| Compound | Functional | Remark | Work of separation per unit area [J m-2] |
|---|---|---|---|
| cubic TmAu (110)/tetragonal PdSe (001) | ML-r2SCAN+rVV10 | this method failed a lab check | 2.65 |